Machine-learning estimates for known or invented materials (not calculations).

Within ML-r²SCAN+rVV10, amorphous Ga59Se27Al14 oxide (remark: a learned potential made the glass) is found to have a mass density of 4.58 g/cc.
Within ML-r²SCAN+rVV10, amorphous B46Sb39Ba15 oxide (remark: a learned potential made the glass) is found to have a mass density of 4.38 g/cc.
Within ML-r²SCAN+rVV10, non-crystalline 81ZnO–19GeO<sub>2</sub> (mol%) (remark: a learned potential made the glass) is found to have a mass density of 5.27 g/cc.
non-crystalline 62GeO<sub>2</sub>–21ZrO<sub>2</sub>–17HfO<sub>2</sub> (mol%) was studied in ML-r²SCAN+rVV10 (remark: a learned potential made the glass), where its mass density equals 5.16 g/cc.
Within ML-r²SCAN+rVV10, amorphous Hf39Sb23Si22Ga16 oxide (remark: a learned potential made the glass) is found to have a mass density of 6.24 g/cc.
Within ML-r²SCAN+rVV10, amorphous Y55Ti45 oxide (remark: a learned potential made the glass) is found to have a mass density of 4.69 g/cc.
non-crystalline Si<sub>23</sub>Ge<sub>22</sub>Se<sub>55</sub> was studied in ML-r²SCAN+rVV10 (remark: a learned potential made the glass), where its mass density equals 3.87 g/cc.
Within ML-r²SCAN+rVV10, non-crystalline 89.8HfO<sub>2</sub>–8.2SiO<sub>2</sub>–2Ta<sub>2</sub>O<sub>5</sub> (mol%) (remark: a learned potential made the glass) is found to have a mass density of 8.88 g/cc.